ML estimates for materials that may not exist (not first-principles results):

With an ML model of the study of a defect (r²SCAN, against HSE06's band edges), we obtain for an interstitial zinc atom in orthorhombic ScBeTlS3 (Cmcm, orthorhombic) (remark: further charges may be stable) a defect formation energy for a midgap Fermi level, minimized over the allowed atomic chemical potentials of 1.9 eV.
Calculations on interstitial Zn in Zn2CdSe3 (Cc) (in the growth that favours it most) with ML-r²SCAN+rVV10 with HSE06 band edges (remark: further charges may be stable) yield a formation energy for EF in the middle of the band gap of 1.4 eV.
With ML-r²SCAN+rVV10 with HSE06 band edges, we obtain for interstitial bismuth in trigonal Al2Bi4S9 (P-3c1, trigonal) (in the growth that favours it most) (remark: further charges may be stable) a formation energy for EF in the middle of the band gap of 0.8 eV.
With ML-r²SCAN+rVV10 with HSE06 band edges, we obtain for Ba vacancy in BaAl2GeS6 (P1) (in the growth that favours it most) (remark: further charges may be stable) a formation energy for EF in the middle of the band gap of 0.8 eV.